{"compound": "CdBiPTe", "space_group": "R3m", "system": "(11-20) face, from the bulk band edges", "method": "ML-r2SCAN+rVV10", "ionization potential [eV]": 4.90}
{"compound": "PbO2", "space_group": "I4/mmm", "system": "neutral missing Pb atom (v_Pb), lead chemical potential at its upper limit", "method": "ML-r2SCAN", "formation energy [eV]": 6.74}
{"compound": "Lu2Ti6MoN9", "space_group": "R-3", "method": "ML-HSE06", "formation energy [eV/atom]": -1.67}
{"compound": "amorphous Ga17Nb13Te62Se8", "method": "ML-HSE06", "remark": "a learned potential made the glass", "estimated gap without tail states [eV]": 1.42}
{"compound": "Au3Mo on a-SiO2", "method": "ML-r2SCAN", "remark": "a learned potential made the glass", "unrelaxed work of separation [J/m²]": 0.11}
{"compound": "Ca3Cu6SnTe2Se4S8", "space_group": "I-4m2", "method": "ML-r2SCAN", "shear modulus [GPa]": 18.0}
{"compound": "MgZn4S5", "space_group": "P3m1", "method": "ML-HSE06", "electronic permittivity": 4.83}
{"compound": "CdTa on a-SiO2", "method": "ML-r2SCAN", "remark": "a learned potential made the glass", "unrelaxed work of separation [J/m²]": 0.33}
{"compound": "amorphous (SiO2)0.675(B2O3)0.172(P2O5)0.152", "method": "ML-r2SCAN with HSE06's shift", "remark": "a learned potential made the glass; this method failed a lab check", "estimated Tauc gap [eV]": 7.84}
{"compound": "a-Ta0.35La0.28Zr0.21Hf0.16O2.04", "method": "ML-r2SCAN+rVV10", "remark": "a learned potential made the glass", "density [g/cm³]": 7.26}
{"compound": "amorphous (SiO2)0.895(Al2O3)0.105", "method": "ML-r2SCAN", "remark": "a learned potential made the glass", "formation energy [eV/atom]": -2.93}
{"compound": "BaAl4O7", "space_group": "Pnma", "system": "Mg on the Al site (Mg_Al)", "method": "ML-HSE06", "remark": "further charges may be stable", "transition level above valence band (0/-1) [eV]": 1.09}